Estimated by a model fitted to DFT

[estimated HSE06] 4H-silicon carbide, complex formed by a selenium-on-silicon substitution and a molybdenum-on-carbon substitution (remark: shallow levels aren't counted): E(+/2+) - E_VBM = 1.72 eV
[surrogate HSE06] AlN (aluminum nitride), complex formed by a vacant nitrogen site and a manganese-on-aluminum substitution (remark: shallow levels aren't counted): E(-/0) - E_VBM = 4.34 eV
[estimated HSE06] diamond cubic Si (space group Fd-3m), interstitial Mn next to interstitial N (remark: shallow levels aren't counted): E(0/+) - E_VBM = 0.6 eV
[estimated HSE06] monoclinic zirconia (space group No. 14), complex formed by an interstitial beryllium atom and a tellurium-on-oxygen substitution (remark: shallow levels aren't counted): E_CBM - E(2-/0) = 0.15 eV
[ML-HSE06] α-Al2O3 (space group R-3c), Ca on Al's site next to F on O's site: E_bind (Ca_Al (q = +1) + F_O (q = +1) -> (Ca_Al-F_O) (q = +2), energy cost of separating the pair) = 0.26 eV